Machine-learning estimates, not calculations

crystal & space group & case & functional & result \\
\hline
SiO2 & - & diffusing Ga interstitials carrying total charge 0, α-quartz & ML-estimated r2SCAN & migration barrier 0.5 eV \\
germanium & - & Cr in interstitial configuration carrying total charge 0 & ML-predicted r2SCAN & diffusion barrier 0.57 eV \\
HfO2 & - & vacancy-assisted Fe on Hf sites (with V_Hf) [-4], polar orthorhombic & ML-estimated r2SCAN & diffusion barrier 2.45 eV \\
garnet Y3Al5O12 & - & +2 state of the Ru interstitial & ML-HSE06 & migration energy 1.5 eV \\
GaSb & - & diffusing Sn interstitials carrying total charge 0, zinc-blende & ML-estimated HSE06 & long-range migration barrier 0.75 eV \\
WS2 & P63/mmc & migration of interstitial Ca, bulk 2H, charge +2 & surrogate r2SCAN & migration barrier 1.4 eV \\
TiO2 & - & +3 state of Ru interstitial, rutile & estimated HSE06 & long-range migration barrier 2.08 eV \\
Nb & - & O on the Nb site paired with a Nb vacancy, bcc & ML-r2SCAN & kinetic barrier to long-range diffusion 1.01 eV \\
rutile GeO2 & - & Lu in interstitial configuration, q = +3 & ML-predicted HSE06 & migration enthalpy 1.26 eV \\
Si & - & interstitial Be atom with charge 0, diamond-cubic & ML-predicted r2SCAN & diffusion barrier 0.65 eV \\
In2O3 & Ia-3 & mobile interstitial Sn with charge +2, bixbyite & surrogate r2SCAN & migration barrier 1.38 eV \\
SiC & - & +3 state of interstitially diffusing Ti, 3C & ML-predicted r2SCAN & rate-limiting migration barrier 2.7 eV \\